# Estimates from a network trained on simulations for materials that may not exist

[ML-PBEsol with spin–orbit coupling] tetragonal SrAuSn (I4/mmm): phonon-limited resistivity at 300 K = 40.4 μΩ cm
[ML-DFT (PBEsol)] tetragonal Cd2P (P4/nmm): phonon-limited resistivity at 300 K = 30.8 μΩ cm
[ML-r2SCAN meta-GGA] triclinic RhBi2 (P-1): phonon-limited resistivity at 300 K = 67 μΩ cm
[ML-r2SCAN meta-GGA] orthorhombic Mg9Al13Zn26 (Pmna): phonon-limited resistivity at 300 K = 19.2 μΩ cm
[ML-r2SCAN meta-GGA] PrPt4Ga (P-6m2): phonon-limited resistivity at 300 K = 28.2 μΩ cm
[ML-DFT (PBEsol)] hexagonal TbSc3 (P6_3/mmc): phonon-limited resistivity at 300 K = 66 μΩ cm
[ML-DFT (PBEsol)] cubic Nb4Re2N (Fd-3m): phonon-limited resistivity at 300 K = 110 μΩ cm
[ML-r2SCAN meta-GGA] LaNi10Ge2 (I41md): phonon-limited resistivity at 300 K = 40.9 μΩ cm
[ML-r2SCAN meta-GGA] orthorhombic Au2Sn3 (Pnma): phonon-limited resistivity at 300 K = 27.1 μΩ cm
[ML-r2SCAN meta-GGA] hexagonal AsTe (P6_3/mmc): phonon-limited resistivity at 300 K = 27.4 μΩ cm
[ML-r2SCAN meta-GGA] tetragonal LaPt4Sn2Si (P4/mmm): phonon-limited resistivity at 300 K = 38.6 μΩ cm
[ML-r2SCAN meta-GGA] rhombohedral Y2ScS3 (R3m): phonon-limited resistivity at 300 K = 40.9 μΩ cm
[ML-r2SCAN meta-GGA] orthorhombic IrAlGe (Cmcm): phonon-limited resistivity at 300 K = 30.5 μΩ cm
[ML-r2SCAN meta-GGA] Pt3Cu (R-3m): phonon-limited resistivity at 300 K = 6.8 μΩ cm
[ML-DFT (PBEsol)] tetragonal Tc2Ge (I4/mmm): phonon-limited resistivity at 300 K = 19.1 μΩ cm
[ML-r2SCAN meta-GGA] tetragonal AuSn3Se4 (I4/mmm): phonon-limited resistivity at 300 K = 62 μΩ cm
[ML-r2SCAN meta-GGA] Zr3Ti2C5 (R-3m): phonon-limited resistivity at 300 K = 17.2 μΩ cm
[ML-DFT (PBEsol)] Gd4B8Pt3Rh9 (P1): phonon-limited resistivity at 300 K = 55 μΩ cm
[ML-r2SCAN meta-GGA] HfRuB4 (P6/mmm): phonon-limited resistivity at 300 K = 21.9 μΩ cm
[ML-r2SCAN meta-GGA] trigonal Ba3O2Cl (P-3m1): phonon-limited resistivity at 300 K = 62 μΩ cm
[ML-r2SCAN meta-GGA] tetragonal NdBaB (P4/nmm): phonon-limited resistivity at 300 K = 73 μΩ cm
[ML-r2SCAN meta-GGA] tetragonal CaZrBi (I4/mmm): phonon-limited resistivity at 300 K = 53 μΩ cm
[ML-r2SCAN meta-GGA] hexagonal YFe3Pd2 (P6/mmm): phonon-limited resistivity at 300 K = 19.0 μΩ cm
[ML-r2SCAN meta-GGA] monoclinic iridium ditelluride (C2/m): phonon-limited resistivity at 300 K = 32.2 μΩ cm